Machine-learning estimates, not calculations

We ran surrogate hybrid DFT (HSE06) on a pair made of aluminum incorporated on the hafnium sublattice and indium incorporated on the hafnium sublattice in ferroelectric orthorhombic HfO₂ (remark: shallow levels aren't counted) and found that its transition level above valence band (0/-2) is 1.44 eV.